Estimated by a model fitted to DFT

We ran estimated HSE06 on a complex of the Cu interstitial and Ti substituting for Hf at nearest-neighbour separation in monoclinic HfO2 and found that its binding energy (positive if they attract) (Ti_Hf(0) + Cu_i(+3) → Ti_Hf–Cu_i(+3)) is 0.52 eV.
We ran ML-HSE06 on a complex of tantalum on the zirconium site and titanium on the zirconium site in baddeleyite (ZrO2) (remark: shallow levels aren't counted) and found that its +2/+1 thermodynamic level (from VBM) is 0.21 eV.